Sb(0001)/Sn-terminated Zr2SnC(0001) interface by ML-r²SCAN+rVV10 (remark: this method failed a lab check) -> work of separation 0.79 J/m^2
Ru(0001)/Sr-terminated SrSnO3(010) interface by ML-r²SCAN+rVV10 (remark: this method failed a lab check) -> work of separation 0.96 J/m^2